Estimated by a model fitted to DFT

Compound & Space group & Case & Method & Remark & Result \\
\hline
baddeleyite (ZrO2) & - & Sr on Zr's site next to interstitial Ni & ML-estimated HSE06 & - & equilibrium binding energy at the conduction band's bottom 0.17 eV \\
2H-MoS2 & P63/mmc & As on Mo's site next to Cl on S's site & ML-estimated HSE06 & - & E_B (neutral) 1.53 eV \\
wurtzite AlN & P63mc & C_N substitution next to a Zn_Al substitution & estimated HSE06 & - & binding energy (positive if they attract) (Fermi level at mid-gap) -0.61 eV \\
zinc-blende GaP & F-43m & S_P-V_P pair & estimated HSE06 & shallow levels aren't counted & transition level below conduction band (+2/0) 1.46 eV \\
bixbyite Y2O3 & - & nearest-neighbor pair of a zirconium atom occupying an yttrium site and a Mn_Y substitution & ML-estimated HSE06 & - & binding energy of the neutral pair 3.11 eV \\
beta-Ga2O3 & - & K on Ga's site next to Zn on Ga's site & ML-predicted HSE06 & - & binding energy (attraction positive) for K_Ga(0) + Zn_Ga(-1) → K_Ga–Zn_Ga(-1) 0.51 eV \\
wurtzite GaN & - & nearest-neighbor pair of an extra, interstitial Ni atom and an extra, interstitial H atom & surrogate HSE06 & - & binding energy (positive if they attract) (H_i(-1) + Ni_i(0) → H_i–Ni_i(-1)) 0.56 eV \\
zinc-blende SiC & - & complex of oxygen on the carbon site and tungsten replacing a silicon atom & ML-estimated HSE06 & shallow levels aren't counted & transition level above valence band (+1/0) 2 eV \\